Values estimated by a neural network for real and hypothetical materials.

At the ML-r2SCAN+rVV10 level, Cu4KSb3 [P-3m1] shows a formation enthalpy of -0.09 eV per atom.
At the ML-DFT-r2SCAN level, an amorphous SiO2–HfO2 dielectric stack incorporating an interlayer of zirconium oxide (remark: a learned potential made the glass; this method failed a lab check; the HfO2 is largely crystalline) shows a threshold voltage shift ΔVth of -0.091 V.
According to ML-DFT-HSE06, CuGdO3 [Pnma] has a high-frequency dielectric constant ε∞ of 6.64.
At the ML-r2SCAN+rVV10 level, Ba4GeSb4 [P-43n] shows a CBM effective mass of 1.36 m0.